Learned estimates of DFT results (not calculations).

At the ML-r2SCAN+SOC level, Fr4NaLiAl2P4 (#74) shows a coefficient α of the SOC-induced valence-band spin splitting of 0.000 eV Å. At the ML-hybrid DFT (HSE06) level, BaLa2Pb3O10 (#63) shows a sub-bandgap reflectance of 0.14.